Estimates, from a fitted model

For each compound: ML-estimated volume per atom [Å³]; ML-estimated Debye temperature [K]; ML-estimated melting temperature [kelvins]; ML-estimated heat conductivity [W/(m K)]
H₉Si₆IAgClO is 16.98 223 517 1.47
P2₁/c PbH₅Si₄O₂Cl is 16.06 252 604 1.59
BaB6Te2H4 is 16.35 231 926 2.68
Y₉P₂BrO₁₈ is 13.81 486 2295 2.53
VCd₃ is 19.00 244 1068 31.6
Be₁₂N is 8.00 1176 1782 58
Ca2MnMoS6 is 22.2 287 1315 1.60
Pnma YbGe0.95Si0.05Au is 20.2 195 1321 7.5
HfCuAgS₃ is 19.38 216 1253 0.63
SrNd₂ZnS₅ is 22.4 291 1645 1.08
H₈CrC₃I₂Cl₄O₂ is 16.96 178 468 1.29
NiI is 23.9 161 927 13.2
SmSi₂Fe₃ is 14.66 447 1661 5.1
Cs₂TiNi₄N₄O₁₃ is 13.57 332 1085 1.75
TiH₅N₅Br₃ is 14.56 215 446 1.70
Y2P2H2S4O17 is 12.65 377 895 2.32
Sc₄SiSe₃ is 20.3 374 2273 19.8
Ba₂Y is 50.4 129 1003 5.1
AgS₂NO₄F₂ is 14.90 176 404 0.84
Pnma TlBC₄NF₉ is 14.47 164 342 0.90
C2/c Gd₃Si₂S₂BrO₆ is 15.87 345 1811 1.65
CsIF4 is 21.3 142 530 0.60
C2 CsAu₀.₉Ga₀.₁I₄O₁₂ is 16.94 189 656 1.02
AlBrF₆ is 13.71 298 478 2.12
MnPF₆ is 14.07 257 549 1.66
K₆Mn₃P₅ is 26.9 247 1127 2.22
DyNiPb is 20.8 229 1429 12.4
Mn4Tl2Te3O23 is 13.28 326 993 2.71
Sb0.7Bi0.3 is 32.1 171 752 10.4
Hf4.11Fe0.89P is 18.26 294 2121 9.9
La1.6Y0.4C2.931 is 16.78 369 2001 2.92
CsBaInSi₂O₇ is 15.53 368 1736 1.65